Approximate values: calculated results with some random noise added.

With approximate r2SCAN with HSE06 band edges, the hole injection barrier for a Tl contact to N-terminated diamond(111) (remark: this method failed its lab check) is about 4.46 eV.
The hole injection barrier that approximate r2SCAN with HSE06 band edges assigns to Nb3Se4 on Si(110) (remark: this method failed its lab check) is 1.0 eV.
For a cubic TbHg(110) contact to orthorhombic Ca2Ga2O5(010) (remark: this method failed a lab check: a barrier's change between two metals on one substrate; 4f levels left out), the hole injection barrier expected from approximate r2SCAN+rVV10 with HSE06 band edges is about 3.4 eV.
If you need the hole injection barrier for a HfRh contact to SiGe(001) (remark: this method failed its lab check), approximate r2SCAN with HSE06 band edges gives about 0.68 eV.
Note that the approximate r2SCAN+rVV10 with HSE06 band edges hole injection barrier for monolayer HfS2 contacted by Ti(0001) (remark: the sheet didn't stay whole; this method failed a lab check: a barrier's change between two contacts, against spectra) is about 1.06 eV.
Based on approximate r2SCAN with HSE06 band edges, the hole injection barrier for Rh2P on GaAs(001) (remark: this method failed its lab check) is estimated at about 0.59 eV.
Evaluating the hole injection barrier for the largely disordered Sc–HfO2 interface, with 4.5 interfacial O atoms per nm² (remark: a learned potential made the glass; doubtful) with approximate r2SCAN with HSE06 band edges gives 4.86 eV.
The entry for an orthorhombic Ir2Si(100) contact to cubic GaAs(100) (remark: this method failed a lab check: a barrier's change between two metals on one substrate) records the approximate r2SCAN+rVV10 with HSE06 band edges hole injection barrier as about 0.30 eV.
For the crystalline Mo3Zr–ZrO2 interface (remark: a learned potential made the glass; doubtful), the hole injection barrier at the approximate r2SCAN with HSE06 band edges level of theory is 3.87 eV.
The approximate r2SCAN with HSE06 band edges hole injection barrier for an YAg contact to O-terminated diamond(001) (remark: this method failed its lab check) is about 0.63 eV.
Modelling GeO2 deposited on monolayer MoSe2 (remark: a learned potential made the glass; this method failed its lab check) with approximate r2SCAN with hybrid band edges, one finds that the valence band offset (barrier for holes from MoSe2 into GeO2) is about 4.84 eV.
The hole injection barrier obtained with approximate r2SCAN+rVV10 with HSE06 band edges for P4/mmm NbRu(101) on F-43m NbRuSb(110) (remark: this method failed a lab check: a barrier's change between two metals on one substrate) is about 1.3 eV.
[approximate r2SCAN+rVV10 with HSE06 band edges] The hole injection barrier for Fm-3m ZrN(100) on Fm-3m Rb2SnCl6(100) (remark: this method failed a lab check: a barrier's change between two metals on one substrate) is about 3.27 eV.
